A machine-learned model estimated all of the following values to approximate the stated functional; they are not calculations or measurements. Some random noise has been added.

The interfacial segregation energy that surrogate r2SCAN assigns to the B_i defect at the boundary between Si(110) and a film of CoSi (remark: an idealized interface) is -4.0 eV.
For a system consisting of a complex of an interstitial vanadium atom and an interstitial sodium atom in zinc blende Si0.5Ge0.5 (ordered alloy phase), the surrogate HSE06 binding energy Eb (neutral defects, energy cost of separating the pair) is 0.6 eV.
In surrogate r2SCAN, the segregation energy (negative when the best interface site is more stable than a site inside the semiconductor) associated with a single C interstitial placed at the a-Ga2O3-on-Si(001) interface (remark: an idealized interface; a learned potential made the glass) is -0.8 eV.
In the surrogate r2SCAN description of a single Co interstitial in the interfacial region of NbPt2 (relaxed from COD 1523673)/Si(111) (remark: an idealized interface), the segregation energy (dopant energy at the best interface site minus that inside the semiconductor) is -1.7 eV.
If you need the binding energy (positive if they attract) (between neutral defects) for Br on Te's site next to interstitial Ti in zinc-blende CdTe (F-43m), surrogate HSE06 gives about 0.2 eV.
For the relaxed separation work for the Re(0001)/tugarinovite-structured MoO2(-101) stack with S at a dose of 3.7e14 cm^-2 between the layers (remark: this method has passed no lab check, and failed one on pairs that react), the surrogate r²SCAN+rVV10 value is about 1.0 J m-2.
Within surrogate HSE06, the binding energy Eb (neutral defects, energy cost of separating the pair) for a complex of a substitutional Ni dopant and a Ru interstitial (Ni_Si–Ru_i) in diamond cubic Si (Fd-3m, No. 227) comes to about 1.7 eV.
